Estimates for ideal, clean interfaces

Calculations on tetragonal RuO2(110) grown on cubic Pt(110) with ML-r²SCAN+rVV10 yield a work of separation of 1.99 J/m².
With ML-r²SCAN+rVV10, we obtain for tetragonal Nb4N5(100) grown on rhombohedral PtCoO2(01-12) a work of separation of 2.06 J/m².